These calculated values have been blurred a little, so none is exact

approximate HSE06 gives a Lu–W defect pair (Lu_Hf–W_Hf) in monoclinic hafnium dioxide a binding energy E_b (Fermi energy at mid-gap, isolated defects minus complex) of 0.46 eV.

approximate HSE06 gives vanadium (V, which isn't a vacancy) on Si's site next to interstitial F in 4H-SiC (P63mc) a binding energy E_b (vanadium_Si[0] + F_i[-] ⇌ (vanadium_Si–F_i)[-], isolated defects minus complex) of 1.04 eV.

approximate HSE06 predicts that a S–vacancy defect pair (S_N–V_N) in wurtzite gallium(III) nitride has a binding energy E_b (Fermi energy at the valence band edge, isolated defects minus complex) of -1.48 eV.

approximate HSE06 gives a Nb–Si defect pair (Nb_Zr–Si_Zr) in monoclinic zirconium oxide (No. 14) (remark: some electrons of Si_Zr(-2) may be the host's own) a binding energy E_b (Nb_Zr[-] + Si_Zr[2-] ⇌ (Nb_Zr–Si_Zr)[3-], isolated defects minus complex) of 0.18 eV.

approximate HSE06 predicts that an As–Sn defect pair (As_Ga–Sn_Ga) in cubic gallium(III) arsenide has a binding energy E_b (As_Ga[0] + Sn_Ga[+] ⇌ (As_Ga–Sn_Ga)[+], isolated defects minus complex) of -0.33 eV.

approximate HSE06 predicts that a N–Si defect pair (N_O–Si_Y) in C-type yttrium(III) oxide has a binding energy E_b (N_O[-] + Si_Y[-] ⇌ (N_O–Si_Y)[2-], isolated defects minus complex) of 0.73 eV.